At the ML-r²SCAN level, Sr₄CuO₅ (010) [Cmcm] (from the bulk band edges) shows an ionization energy of 2.99 eV. According to ML-r²SCAN, Ba₂Pd₃O₈ (110) [C2/m] (from the bulk band edges) has an ionization energy of 4.04 eV. At the ML-HSE06 level, Y₂In₄Te₉ (10-3) [P2₁/m] (from the bulk band edges) shows an ionization energy of 5.47 eV. At the ML-HSE06 level, Pb₂PdMoO₆ (10-1) [P2₁/m] (from the bulk band edges) shows an ionization energy of 5.60 eV. According to ML-r²SCAN, Na₃InP₂ (001) [P2₁/c] (from the bulk band edges) has an ionization energy of 3.14 eV. At the ML-HSE06 level, Pb₂PtBr₆ (100) [P2₁/c] (from the bulk band edges) shows an ionization energy of 7.05 eV. According to ML-HSE06, CaScF₅ (100) [C2/c] (from the bulk band edges) has an ionization energy of 10.29 eV. At the ML-r²SCAN level, Y₂Mo₂O₇ (010) [C2/m] (from the bulk band edges) shows an ionization energy of 3.83 eV.